Estimates, from a fitted model

# ML-estimated bulk modulus B [GPa]; ML-estimated modulus of rigidity [GPa]; ML-estimated enthalpy of formation [eV/atom]; ML-estimated thermal conductivity k [W/(m K)]; ML-estimated volume per atom V₀ [Å³]
Cs3P11 = 11, 7.3, -0.37, 1.74, 31.1
Ti₆Al₁.₈Ga₀.₂O (titanium aluminum gallium oxide) = 140, 65, -0.90, 3.80, 15.13
Y₂Ge₄CN₆ = 110, 69, -0.66, 5.2, 13.84
MnCuP₀.₈As₀.₂ = 100, 51, -0.33, 2.30, 13.65
Y3PrO6 = 140, 63, -3.88, 4.13, 15.22
Rb-Ba compound RbBa = 4.4, 2.02, 0.00, 9.6, 76.7
Ta-Mn-Re compound TaMnRe = 280, 119, -0.17, 11.5, 14.62
CaB₆₆ (calcium boride) = 200, 175, -0.15, 51, 7.74
SeF₆ = 6.9, 4.27, -1.62, 1.47, 14.77
Ir₃O (iridium oxide) = 310, 118, -0.01, 25.6, 12.79
Cu₈Ge₃As₂O₁₉ = 90, 43.5, -1.27, 3.47, 11.66
BO = 43, 41.3, -2.08, 64, 11.31
Sm₂Ge₂O₇ = 140, 57, -2.91, 2.56, 13.20
MoWO₆ (molybdenum tungsten oxide) = 71, 53, -2.06, 4.70, 13.76
CsFePtO₄ (cesium iron platinum oxide) = 53, 22.4, -1.34, 3.20, 17.37
Li₀.₆Rb₀.₄CrO₂ (lithium rubidium chromium oxide) [R-3m] = 130, 74, -2.28, 3.52, 10.74
La-Ir-Pd compound LaIrPd₅ = 160, 60, -0.42, 26.0, 17.19
Dy₂Ti₂Se₇ (dysprosium titanium selenide) = 66, 32.1, -1.60, 0.78, 22.7
La₂Ti₂Sn₄O₁₃ (lanthanum titanium tin oxide) = 100, 48.8, -2.69, 1.58, 13.83
Cs0.83Fe1.67In0.05Se2 = 21, 11.2, -0.75, 1.12, 26.7
NaTi2GaO6 = 120, 63, -2.85, 3.18, 11.48
Fe3P0.28S0.72 = 140, 49.1, -0.24, 2.32, 12.35
Sb₇Te₁₂ = 36, 17.6, -0.11, 1.56, 31.9
LaSn0.4Pb2.6 = 48, 18.2, -0.57, 16.2, 29.5